Within ML-DD-RSH-CAM, O vacancy in KOsO4 (space group I41/a) (remark: further charges may be stable) is found to have a transition level above valence band (+1/0) of 2.11 eV.

Co1 O6 V2 (space group #15) was studied in ML-r2SCAN+U (remark: without LO-TO splitting), where its highest zone-center phonon equals 985 cm-1.

Within ML-r²SCAN, Mn1 Ni2 Pd1 (space group #12) is found to have a plasma frequency of 5.09 eV.

Cu1 H2 O8 S2 (space group #14) was studied in ML-r²SCAN, where its hole mass equals 8.7 m_e.